Within ML-r2SCAN+rVV10 with HSE06 band edges, rock salt-structured KBr (001) with a Co (0001) overlayer is found to have an electron Schottky barrier of 2.26 eV.
Within ML-r2SCAN+rVV10 with HSE06 band edges, β-YF3-structured YF₃ (111) with a Pt₃Sn (111) overlayer is found to have an electron Schottky barrier of 4.79 eV.
Within ML-r2SCAN+rVV10 with HSE06 band edges, SrO-ended cubic perovskite-structured SrTiO₃ (001) with an Au (001) overlayer is found to have an electron Schottky barrier of 1.93 eV.
Al₂O₃ (01−12) (corundum type) with a K (110) overlayer was studied in ML-r2SCAN+rVV10 with HSE06 band edges, where its electron Schottky barrier equals 2.75 eV.